Estimates, from a fitted model

For each compound: ML-estimated band gap [eV]; ML-estimated mean atomic volume [Å³ per atom]; ML-estimated Debye temperature [K]; ML-estimated enthalpy of formation from the elements [eV/atom]
K2SiS3: 3.7 27.0 230 -1.35
LiSn₀.₂V₀.₈Se₂: 0.70 18.88 260 -1.05
Ba₀.₃Sr₀.₇H₂: 3.6 15.84 310 -0.62
CoS₀.₆₆₅Se₀.₆₆₅ (space group Fd-3m, No. 227): 0.44 15.85 370 -0.46
Gd(InO2)3: 3.3 13.48 400 -2.39
CaMg₁.₂₉Zn₀.₇₁N₂ (space group P-3m1, No. 164): 2.7 13.10 580 -0.88
Sr₂As₂Se₃O₂: 1.9 23.0 220 -1.59
Cu₁.₆Ag₀.₄GeSe₃: 0.9 22.2 230 -0.28
ZnAl0.32Ga1.68O4: 4.8 10.27 580 -2.33
DyBiW₂O₉: 3.3 13.84 320 -2.40
Cs5Ti5.94Lu0.06AgSe27: 1.1 29.0 160 -0.94
CsCr0.7Ga0.3Se2 (space group C2/c): 1.3 31.2 150 -1.07
Sr₃Si(SbSe₄)₂: 1.4 27.8 200 -1.17
CoGeBiO₅: 2.2 12.82 360 -1.54
Sr₀.₆Ca₀.₄Mg₂AlN₃: 3.5 12.76 600 -1.15
Mg₀.₇Hg₀.₃S: 3.0 23.0 250 -1.22